{"compound": "C6H12O8·H2O", "space_group": "P-1", "method": "ML-r²SCAN+rVV10", "hole effective mass mh* [m₀]": 12.6}
{"compound": "Rb2UBr2Cl4", "space_group": "Cmm2", "method": "ML-r²SCAN+U", "hole effective mass mh* [m₀]": 15.9}
{"compound": "SrMgAsF", "space_group": "R-3m", "method": "ML-r²SCAN+rVV10", "hole effective mass mh* [m₀]": 0.96}
{"compound": "TiRbCsF6", "space_group": "No. 2", "method": "ML-r²SCAN", "hole effective mass mh* [m₀]": 27.5}
{"compound": "HfGaF7", "space_group": "No. 4", "method": "ML-r²SCAN+rVV10", "hole effective mass mh* [m₀]": 12.9}
{"compound": "Cs2Lu6N2Te7", "space_group": "C2/m", "method": "ML-r²SCAN+rVV10", "hole effective mass mh* [m₀]": 0.48}
{"compound": "Ba6ZrTiSe2S10", "space_group": "P-31m", "method": "ML-r²SCAN+rVV10", "hole effective mass mh* [m₀]": 1.40}
{"compound": "Ta2LiNaO4", "space_group": "No. 3", "method": "ML-r²SCAN", "hole effective mass mh* [m₀]": 0.72}
{"compound": "V2Lu2O7", "space_group": "No. 1", "method": "ML-r²SCAN+U", "hole effective mass mh* [m₀]": 5.7}
{"compound": "SnGa2Cs2Ge4C2", "space_group": "No. 1", "method": "ML-r²SCAN, averaged at 300 K, over all directions", "⟨mh*⟩ [m₀]": 0.47}
{"compound": "BaK2SiTe4", "space_group": "No. 121", "method": "ML-r²SCAN", "hole effective mass mh* [m₀]": 0.84}
{"compound": "FeMnAc3S7", "space_group": "No. 173", "method": "ML-r²SCAN", "hole effective mass mh* [m₀]": 4.4}
{"compound": "CdH19C22I2N9", "space_group": "No. 2", "method": "ML-r²SCAN+rVV10", "hole effective mass mh* [m₀]": 4.5}
{"compound": "Al7FeLa8O24", "space_group": "No. 221", "method": "ML-r²SCAN", "hole effective mass mh* [m₀]": 2.51}
{"compound": "RhMgRbCl6", "space_group": "No. 149", "method": "ML-r²SCAN+rVV10", "hole effective mass mh* [m₀]": 9.9}
{"compound": "C13H9FTe4O4", "space_group": "No. 2", "method": "ML-r²SCAN+rVV10", "hole effective mass mh* [m₀]": 2.09}
{"compound": "AgYFr2Cl6", "space_group": "No. 225", "method": "ML-r²SCAN+rVV10", "hole effective mass mh* [m₀]": 1.21}
{"compound": "SnMgS2", "space_group": "No. 14", "method": "ML-r²SCAN", "hole effective mass mh* [m₀]": 0.50}
{"compound": "Cs2Mo3O12S", "space_group": "No. 173", "method": "ML-r²SCAN", "hole effective mass mh* [m₀]": 12.1}
{"compound": "Ba3SrCa4Re8O24", "space_group": "Pmm2", "method": "ML-r²SCAN+U", "hole effective mass mh* [m₀]": 1.86}
{"compound": "Li6UTe6", "space_group": "R3", "method": "ML-r²SCAN", "hole effective mass mh* [m₀]": 1.77}
{"compound": "CoCs3Cl5", "space_group": "No. 140", "method": "ML-r²SCAN+U+rVV10", "hole effective mass mh* [m₀]": 6.5}
{"compound": "Si12H8O4", "space_group": "No. 2", "method": "ML-r²SCAN+rVV10", "hole effective mass mh* [m₀]": 0.87}
{"compound": "HgRb3F5", "space_group": "No. 62", "method": "ML-r²SCAN+rVV10", "hole effective mass mh* [m₀]": 10.1}